Estimated by a model fitted to DFT

We ran estimated hybrid DFT (HSE06) on Li on Hf's site next to Mo on Hf's site in HfO2 [Pca21] (remark: shallow levels aren't counted) and found that its transition level above valence band (+2/+1) is 0.86 eV.
When a F interstitial defect paired with a Mn interstitial defect in cubic Sc2O3 is calculated with ML-predicted hybrid DFT (HSE06) (remark: shallow levels aren't counted), the transition level above valence band (+1/0) is 3.12 eV.
We ran estimated hybrid DFT (HSE06) on Nb incorporated on the Ga sublattice paired with a Li interstitial defect in zincblende GaP (remark: shallow levels aren't counted) and found that its transition level above valence band (+3/+2) is 0.21 eV.
We ran estimated hybrid DFT (HSE06) on W incorporated on the Zn sublattice paired with a missing S atom in zincblende ZnS (remark: shallow levels aren't counted) and found that its transition level above valence band (-1/-2) is 3.06 eV.
We ran ML-estimated hybrid DFT (HSE06) on Ca incorporated on the Zr sublattice paired with W incorporated on the Zr sublattice in baddeleyite (ZrO2) (remark: shallow levels aren't counted) and found that its transition level above valence band (-1/-2) is 3.97 eV.
We ran surrogate hybrid DFT (HSE06) on Cd incorporated on the Sn sublattice paired with a missing Sn atom in cassiterite (SnO2) (remark: shallow levels aren't counted) and found that its transition level above valence band (0/-1) is 1.4 eV.
We ran surrogate hybrid DFT (HSE06) on interstitial C next to interstitial H in β-Ga2O3 [C2/m] (remark: shallow levels aren't counted) and found that its transition level above valence band (+3/+2) is 2.04 eV.
We ran surrogate hybrid DFT (HSE06) on a missing O atom paired with a Fe interstitial defect in monoclinic ordered Hf0.5Zr0.5O2 [Pc, #7] (ordered arrangement of the alloy atoms) (remark: shallow levels aren't counted) and found that its transition level above valence band (+1/0) is 3.97 eV.
We ran ML-predicted hybrid DFT (HSE06) on Zr incorporated on the Ga sublattice paired with a H interstitial defect in hexagonal GaN (remark: shallow levels aren't counted) and found that its transition level above valence band (+2/0) is 2.1 eV.
We ran surrogate hybrid DFT (HSE06) on F incorporated on the N sublattice paired with Ga incorporated on the B sublattice in h-BN [P63/mmc, #194] (remark: shallow levels aren't counted) and found that its transition level above valence band (+2/+1) is 1.7 eV.
We ran ML-estimated hybrid DFT (HSE06) on a missing O atom paired with a Li interstitial defect in corundum (Al2O3) (remark: shallow levels aren't counted) and found that its transition level above valence band (0/-1) is 7.37 eV.
When a tellurium–zinc divacancy in cubic ZnTe is calculated with surrogate hybrid DFT (HSE06) (remark: shallow levels aren't counted), the transition level above valence band (0/-2) is 1.61 eV.
We ran surrogate hybrid DFT (HSE06) on a Co interstitial defect paired with a K interstitial defect in diamond-cubic Ge (remark: shallow levels aren't counted) and found that its transition level above valence band (+2/0) is 0.67 eV.
When interstitial Fe next to interstitial H in wurtzite ZnO [P63mc] is calculated with estimated hybrid DFT (HSE06) (remark: shallow levels aren't counted), the transition level above valence band (+2/+1) is 1.88 eV.
When an In-vacancy complex in cubic C [Fd-3m, #227] is calculated with estimated hybrid DFT (HSE06) (remark: shallow levels aren't counted), the transition level above valence band (-2/-3) is 4.32 eV.
We ran ML-predicted hybrid DFT (HSE06) on a Si-on-C antisite defect paired with Sn incorporated on the Si sublattice in 4H-SiC [P63mc, #186] (remark: shallow levels aren't counted) and found that its transition level above valence band (+1/0) is 0.58 eV.